Estimates, from a fitted model

Table. ML-estimated Debye temperature [K].
Ta2Si0.1As0.9C (P63/mmc) is 410
AuPrP is 260
Pb2CSe2O6 is 210
Ti0.9Zr0.1 is 360
Pt3Se8 is 220
Ba0.9Sr0.1Ni2As2 is 230
SrGa0.7Al0.3Ge is 270
LaZn0.582Ga0.018Sb2 is 240